Estimated by a model fitted to DFT

With ML-estimated r2SCAN, we obtain for C$_{\mathrm{i}}$ migration in bixbyite scandium(III) oxide (q=+2) a migration barrier of 1.74 eV. With ML-predicted r2SCAN, we obtain for Ca$_{\mathrm{i}}$ migration in 3C-carborundum (q=+2) a migration barrier of 2.28 eV. Calculations on the Li-vacancy pair (Li$_{\mathrm{i}}$–V$_{\mathrm{O}}$) in monoclinic hafnium dioxide with ML-predicted HSE06 yield a pair binding energy for (V$_{\mathrm{O}}$-Li$_{\mathrm{i}}$)$^{+}$ from V$_{\mathrm{O}}^{0}$ + Li$_{\mathrm{i}}^{+}$ (energy cost of separating the pair) of 0.69 eV. With estimated HSE06, we obtain for the F-Y pair (F$_{\mathrm{i}}$–Y$_{\mathrm{Zr}}$) in ordered Hf$_{0.5}$Zr$_{0.5}$O$_2$ [Pc] (ordered alloy) a pair binding energy for (Y$_{\mathrm{Zr}}$-F$_{\mathrm{i}}$)$^{2-}$ from Y$_{\mathrm{Zr}}^{-}$ + F$_{\mathrm{i}}^{-}$ (energy cost of separating the pair) of 0.23 eV. Calculations on the O-Co pair (O$_{\mathrm{i}}$–Co$_{\mathrm{i}}$) in elemental silicon with ML-predicted HSE06 yield a pair binding energy for neutral defects (energy cost of separating the pair) of 0.39 eV. Calculations on a complex of a vanadium interstitial and Zr on the Al site in corundum (aluminium oxide) with ML-HSE06 yield a pair binding energy for Fermi energy at the valence band edge (energy cost of separating the pair) of -1.11 eV. With ML-HSE06, we obtain for the Mn-Ca pair (Mn$_{\mathrm{i}}$–Ca$_{\mathrm{Ga}}$) in gallium(III) nitride (remark: shallow levels aren't counted) a transition level ε(+/0) measured down from the CBM of 0.99 eV. Calculations on the Ta-S pair (Ta$_{\mathrm{Ga}}$–S$_{\mathrm{As}}$) in gallium(III) arsenide with surrogate HSE06 (remark: shallow levels aren't counted) yield a transition level ε(2+/+) measured from the VBM of 0.34 eV. With ML-predicted HSE06, we obtain for As on O's site next to Fe on Be's site in wurtzite BeO [P63mc] a pair binding energy for (As$_{\mathrm{O}}$-Fe$_{\mathrm{Be}}$)$^{0}$ from As$_{\mathrm{O}}^{0}$ + Fe$_{\mathrm{Be}}^{0}$ (energy cost of separating the pair) of 2.18 eV. With surrogate HSE06, we obtain for Ba on Mg's site next to S on O's site in MgO [Fm-3m] a pair binding energy for Fermi energy at mid-gap (energy cost of separating the pair) of 0.21 eV. With estimated HSE06, we obtain for Mo on Cd's site next to Sb on Cd's site in zinc-blende CdTe [F-43m] a pair binding energy for Fermi energy at mid-gap (energy cost of separating the pair) of 0.1 eV. With ML-HSE06, we obtain for the Ti-Ca pair (Ti$_{\mathrm{Zn}}$–Ca$_{\mathrm{Zn}}$) in zinc(II) oxide (remark: shallow levels aren't counted) a transition level ε(2+/+) measured from the VBM of 2.35 eV. Calculations on the Mg-As pair (Mg$_{\mathrm{B}}$–As$_{\mathrm{B}}$) in h-boron nitride with ML-HSE06 yield a pair binding energy for (As$_{\mathrm{B}}$-Mg$_{\mathrm{B}}$)$^{0}$ from As$_{\mathrm{B}}^{+}$ + Mg$_{\mathrm{B}}^{-}$ (energy cost of separating the pair) of 1.53 eV. Calculations on the Mn-Cl pair (Mn$_{\mathrm{i}}$–Cl$_{\mathrm{O}}$) in alpha-quartz germanium oxide [P3$_1$21] with estimated HSE06 yield a pair binding energy for Fermi energy at mid-gap (energy cost of separating the pair) of -0.87 eV. Calculations on the F-Cu pair (F$_{\mathrm{i}}$–Cu$_{\mathrm{i}}$) in quartz (silicon dioxide) [P3$_2$21] with ML-estimated HSE06 (remark: shallow levels aren't counted) yield a transition level ε(0/2-) measured down from the CBM of 1.04 eV. With ML-HSE06, we obtain for the H-Ti pair (H$_{\mathrm{i}}$–Ti$_{\mathrm{Al}}$) in aluminium nitride (remark: shallow levels aren't counted) a transition level ε(2+/0) measured down from the CBM of 3.3 eV. Calculations on the Li-Ca pair (Li$_{\mathrm{i}}$–Ca$_{\mathrm{Sn}}$) in rutile stannic oxide with ML-predicted HSE06 yield a pair binding energy for Fermi energy at the valence band edge (energy cost of separating the pair) of 0.15 eV. With ML-predicted HSE06, we obtain for the Ni-Be pair (Ni$_{\mathrm{i}}$–Be$_{\mathrm{i}}$) in zincblende zinc(II) sulfide [F$\bar{4}$3m] (remark: shallow levels aren't counted) a transition level ε(3+/2+) measured from the VBM of 0.33 eV. With ML-estimated HSE06, we obtain for the Zn-Sc pair (Zn$_{\mathrm{Ga}}$–Sc$_{\mathrm{Ga}}$) in gallium(III) phosphide a pair binding energy for (Sc$_{\mathrm{Ga}}$-Zn$_{\mathrm{Ga}}$)$^{-}$ from Sc$_{\mathrm{Ga}}^{0}$ + Zn$_{\mathrm{Ga}}^{-}$ (energy cost of separating the pair) of 0.02 eV. With ML-r2SCAN, we obtain for Ta$_{\mathrm{i}}$ migration in cuprite dicopper oxide (q=+3) a migration barrier of 0.8 eV. With estimated HSE06, we obtain for the Li-Be pair (Li$_{\mathrm{In}}$–Be$_{\mathrm{In}}$) in indium gallium zinc oxide [P2/m] (ordered alloy) a pair binding energy for (Be$_{\mathrm{In}}$-Li$_{\mathrm{In}}$)$^{+}$ from Be$_{\mathrm{In}}^{+}$ + Li$_{\mathrm{In}}^{0}$ (energy cost of separating the pair) of 1.1 eV. With ML-predicted r2SCAN, we obtain for the Re–vacancy pair moving on the Ta sublattice in rocksalt tantalum monocarbide a migration barrier of 4.97 eV. Calculations on the Y-As pair (Y$_{\mathrm{Ga}}$–As$_{\mathrm{O}}$) in β-gallia with ML-estimated HSE06 (remark: shallow levels aren't counted) yield a transition level ε(5+/3+) measured down from the CBM of 3.14 eV. Calculations on W$_{\mathrm{i}}$ migration in ordered zincblende In$_{0.5}$Ga$_{0.5}$As (q=+2) with surrogate HSE06 yield a migration barrier of 1.07 eV. With ML-r2SCAN, we obtain for the Pd–vacancy pair moving on the Ge sublattice in germanium (q=+1) a migration barrier of 0.83 eV. With ML-predicted HSE06, we obtain for the Te-Na pair (Te$_{\mathrm{O}}$–Na$_{\mathrm{Zr}}$) in monoclinic zirconium oxide a pair binding energy for (Na$_{\mathrm{Zr}}$-Te$_{\mathrm{O}}$)$^{-}$ from Na$_{\mathrm{Zr}}^{3-}$ + Te$_{\mathrm{O}}^{2+}$ (energy cost of separating the pair) of 2.67 eV. Calculations on Ga on Si's site next to interstitial C in beta-Si3N4 [P63/m] with surrogate HSE06 (remark: shallow levels aren't counted) yield a transition level ε(+/0) measured down from the CBM of 4.05 eV. Calculations on Co$_{\mathrm{i}}$ migration in bixbyite yttrium(III) oxide (q=+3) with estimated HSE06 yield a migration barrier of 1.63 eV. Calculations on the Zr-Ni pair (Zr$_{\mathrm{Mo}}$–Ni$_{\mathrm{Mo}}$) in 2H-molybdenum(IV) sulfide with ML-HSE06 yield a pair binding energy for neutral defects (energy cost of separating the pair) of 0.4 eV. With ML-HSE06, we obtain for the N-Ti pair (N$_{\mathrm{i}}$–Ti$_{\mathrm{La}}$) in rhombohedral lanthanum aluminum oxide [R$\bar{3}$c] (remark: shallow levels aren't counted) a transition level ε(4+/3+) measured from the VBM of 0.92 eV. With ML-HSE06, we obtain for the Li-Ga pair (Li$_{\mathrm{i}}$–Ga$_{\mathrm{Sb}}$) in gallium(III) antimonide a pair binding energy for Fermi energy at mid-gap (energy cost of separating the pair) of 0.67 eV. With estimated r2SCAN, we obtain for H$_{\mathrm{i}}$ migration in orthorhombic nickel monosilicide a migration barrier of 0.45 eV.